Estimated by a model fitted to DFT

ML-estimated HSE06 gives La occupying one Zr site and Ta substituting for Zr side by side in HfZrO4 (space group Pc) (an ordered alloy) a pair binding energy (La_Zr(-1) + Ta_Zr(+1) → La_Zr–Ta_Zr(0)) of 0.26 eV.
ML-estimated HSE06 gives an extra, interstitial potassium atom beside zinc on the silicon site in alpha-quartz SiO2 (space group P3221) a binding energy of the +1 complex of 1.08 eV.